Estimates, from a fitted model

For each compound: ML-estimated lattice constant [nm]; ML-estimated thermal conductivity [W/(m K)]; ML-estimated average atomic volume [Å³]; ML-estimated characteristic Debye temperature [kelvins]; ML-estimated formation enthalpy [eV per atom]
P6322 Nb3CoO6 is 0.618 3.2 11.38 487 -2.45
P-3m1 Ge2.14Sb1.996Te4.639Sn0.225 is 0.423 0.76 29.3 190 -0.18
Fm-3m Cs2SnBr0.25Cl5.75 is 1.07 0.69 31.2 131 -1.79
Fm-3m Cs3F6La is 0.94 0.9 25.1 174 -3.49
P6/mmm HfPt3Si2 is 0.569 7.6 15.19 257 -0.86
P4/mmm CoIn8Sc2 is 0.441 37 21.6 230 -0.34
P-3m1 NiO6Pb2Re is 0.63 1.8 12.89 254 -1.42
P4/nmm AlOSbZn is 0.395 3.4 18.22 269 -1.15